Approximate values from a learned model for possibly hypothetical materials:

- GaAs<sub>1−x</sub>Sb<sub>x</sub> (x = 0.4375)/GaSb heterojunction, pseudomorphic on GaSb(110): ML-HSE06 with spin–orbit coupling (remark: this method failed a lab check) ΔE<sub>v</sub> (first layer relative to the second layer) -0.1 eV
- glassy Sb<sub>26</sub>Te<sub>22</sub>Se<sub>52</sub>: an ML model of a learned potential density 5.3 g/cm³
- SrAu<sub>11</sub>Ge in C2/m: ML-r²SCAN predicted E<sub>gap</sub> 0.0 eV
- glassy Ge<sub>17</sub>As<sub>11</sub>Se<sub>72</sub>: ML-r²SCAN+rVV10 (remark: a learned potential made the glass) energy of formation ΔE<sub>f</sub> -0.1 eV per atom
- amorphous Co76Hf11Fe8Zr5: ML-r²SCAN (remark: a learned potential made the glass; the modulus is about 15% above a fully relaxed glass's) elastic modulus 146 GPa
- MgZn<sub>7</sub>Si<sub>4</sub>Sn<sub>4</sub>P<sub>16</sub> in I-4: ML-HSE ε<sub>∞</sub> 9
- Zn<sub>4</sub>Ir<sub>3</sub>Si<sub>20</sub> in Ibam, (010)-oriented surface: ML-r²SCAN workfunction 4.8 eV
- glassy (In<sub>2</sub>O<sub>3</sub>)<sub>0.307</sub>(ZnO)<sub>0.562</sub>(GeO<sub>2</sub>)<sub>0.131</sub>: ML-r²SCAN+rVV10 (remark: a learned potential made the glass) density 6.2 g/cm³
- LaScO3/Sr0.5Ca0.5Zr0.75Ti0.25O3 on PrScO3(001): an ML model of a dielectric-dependent hybrid with spin–orbit coupling (remark: this method failed a lab check) ΔE<sub>v</sub> (first layer relative to the second layer) 0.3 eV
- glassy Si<sub>0.81</sub>Mg<sub>0.08</sub>La<sub>0.06</sub>Ti<sub>0.05</sub>O<sub>1.005</sub>N<sub>0.59</sub>: ML-r²SCAN (remark: a learned potential made the glass) per-atom formation energy -2.2 eV per atom
- LiCuPO4 in I-4: ML-r²SCAN+U effective mass (holes) 7 m_0
- TiW<sub>3</sub>N<sub>5</sub> in P6<sub>3</sub>/mmc: ML-rev-vdW-DF2 predicted E<sub>gap</sub> 0.0 eV
- glassy Ge<sub>17</sub>As<sub>27</sub>Te<sub>56</sub>: ML-r²SCAN+D3 (remark: a learned potential made the glass) per-atom formation energy 0.1 eV per atom
- glassy Si<sub>0.53</sub>La<sub>0.41</sub>Y<sub>0.06</sub>O<sub>1.135</sub>N<sub>0.42</sub>: ML-r²SCAN (remark: a learned potential made the glass) predicted electronic gap counting tail states 3.3 eV
- SrWO<sub>4</sub>(001) with an In(110) overlayer, lattice match 2: ML-r²SCAN+rVV10 with HSE06 band edges (remark: this method failed a lab check) Schottky barrier Φ<sub>n</sub> 1.2 eV
- Ta<sub>4</sub>Zn<sub>3</sub>Ga<sub>5</sub>Ir<sub>2</sub>Pt in Pmmm: ML-r²SCAN intraband plasma frequency 3.4 eV